A fitted model's guesses for real and hypothetical materials (not first-principles results).

Formula  Functional  Shortest distance across [Å]
CoGe(100) (C2/m)/Mo2GaC(0001) (P63/mmc) interface, lattice match 2  ML-r2SCAN+rVV10  2.42